Estimates, from a fitted model

For each compound: ML-estimated work function [eV]; ML-estimated volume modulus [GPa]; ML-estimated volume per atom [Å³]; ML-estimated Young's modulus [GPa]; ML-estimated Debye temperature Θ_D [K]
La0.6Sr0.4MnO3 (lanthanum strontium manganese oxide) | 4.68 150 11.67 194 483
Pr0.75Ca0.25B5.87 | 2.73 165 10.08 274 730
Cu3Sb0.3As0.7S4 | 5.58 78 18.80 79 319
ZnH4C3SBrN3 | 5.19 12.3 14.28 16.6 211
Cr0.05W0.95S2 (chromium tungsten sulfide) | 5.07 56 17.81 99 256
Ta3Se4 (tantalum selenide) | 4.39 86 21.2 118 236
BaFe1.6Co0.4As2 (barium iron cobalt arsenide) | 3.04 69 20.4 104 300
SrCdGe | 3.21 48.6 26.1 74 246
Ir-Rh compound Ir0.32Rh0.68 | 5.39 298 13.86 432 465
La0.65Sr0.35MnO3 (lanthanum strontium manganese oxide) | 4.68 149 11.78 192 480
Y0.01Eu0.99B5.86 (yttrium europium boride) | 3.60 142 10.52 236 620
Lu-Ni compound LuNi3 | 3.96 144 13.90 175 317
K2MgBr4 (potassium magnesium bromide) | 4.17 18.3 31.9 23.2 183
Ho0.25Gd0.75B6.09 | 3.69 168 9.91 226 620
ZrS1.71Se0.29 | 5.30 39.0 23.0 63 266
Y-Al-Pt compound Y3Al6Pt | 3.81 92 19.84 157 415
TiAsSSe2 | 5.33 35.1 21.9 51 236
GeNb2Te4 | 4.48 52 26.1 78 210
InZn3AgSe5 (indium zinc silver selenide) | 5.00 53 24.4 58 225
Li-Tl-Co compound Li3TlCo | 3.28 36.1 16.94 39.8 221
CePtIn3.66Zn0.34 | 4.02 81 23.0 97 208
Y2Se3 | 4.27 55 27.8 66 246
Na3Ag6Sb3As8Se24 | 5.27 26.8 25.2 30.0 163
BaPbSeF | 3.89 43.9 26.5 55 191